Ni₂ZrC₂ (P-3m1) by ML-DFT-r2SCAN => energy of formation -0.24 eV/atom
Ir₂NiScB (P4/mmm), (001) surface plane by ML-DFT-r2SCAN => surface energy 2.40 J/m2
ZnTi5Nb6O26 (P2/m) by ML-DFT-HSE06 => predicted band gap 3.65 eV
amorphous As50Y30Mg20 oxide by an ML model of a learned potential => density 4.21 g/cm³